ML estimates for possibly hypothetical materials.

## Rb21CaInB7P15 in I4mm, #107
ML-r²SCAN results
shear modulus μ: 8.3 GPa

## Ca2Mg7HgTe10 in P-1, #2
ML-r²SCAN results
r2SCAN high-frequency relative permittivity: 6.69

## tetragonal Y2BiO2(101)/hexagonal InGaO3(10-10) interface
ML-r²SCAN+rVV10 with HSE06 band edges results
remark: this method failed a lab check
n-SBH: -0.03 eV

## LaRhSb in Pnma, (210) surface
ML-RPBE results
RPBE ΔE_ads(*C): 3.04 eV